Approximate values from a learned model (not first-principles results).

Mn2Ni15Cu2 (R-3m, #166) / ML-r2SCAN / Fermi-level density of states: 0.86 per eV per atom
Cr3CoAg12 (P4/mmm, #123) / ML-r2SCAN / Fermi-level density of states: 0.318 per eV per atom
Tb3Pd4PtN4 (Ia-3d, #230) / ML-r2SCAN / Fermi-level density of states: 0.388 per eV per atom
Ta6V3Zn2Ru4W5 (Pmma, #51) / ML-r2SCAN / Fermi-level density of states: 0.417 per eV per atom
AgZnBi2 (R-3m, #166) / ML-r2SCAN / Fermi-level density of states: 0.399 per eV per atom
La8NiZr2 (C2/m, #12) / ML-r2SCAN / Fermi-level density of states: 1.10 per eV per atom
Ni2HgGa2 (P-3m1) / ML-r2SCAN / Fermi-level density of states: 0.382 per eV per atom
HfTi2NbN4 (P2/m) / ML-r2SCAN / Fermi-level density of states: 0.421 per eV per atom
Pd2PO6 (P4_2/mnm, #136) / ML-r2SCAN / Fermi-level density of states: 0.195 per eV per atom
Y8SiSe4S3 (R-3m, #166) / ML-r2SCAN / Fermi-level density of states: 0.372 per eV per atom
LaCu2Al6 (P4/mmm) / ML-r2SCAN / Fermi-level density of states: 0.346 per eV per atom
La3IrPd (C2/m, #12) / ML-r2SCAN / Fermi-level density of states: 0.73 per eV per atom
FeCo8Ni3B3 (P4/mmm, #123) / ML-r2SCAN / Fermi-level density of states: 0.713 per eV per atom
SrYSnO18 (P3, #143) / ML-r2SCAN / Fermi-level density of states: 0.233 per eV per atom
Sc3Rh4In (R-3m) / ML-r2SCAN / Fermi-level density of states: 0.178 per eV per atom
Fe3Zn3Ga (C2/m, #12) / ML-r2SCAN / Fermi-level density of states: 0.356 per eV per atom